These calculated values have been blurred a little, so none is exact

| Formula | System | Functional | Remark | Result |
|---|---|---|---|---|
| cubic Sc2O3 | Si on Sc's site next to Si on Sc's site | approximate HSE06 | some electrons of Si_Sc–Si_Sc(-4) may be the host's own | fixed-charge binding energy (q = -4) 1.38 eV |
| 3C-SiC | P at a site normally held by Si in the first coordination shell of the P_Si substitutional defect | approximate HSE06 | - | binding energy (positive if they attract) (P_Si(+1) + P_Si(+1) → P_Si–P_Si(+2)) -0.92 eV |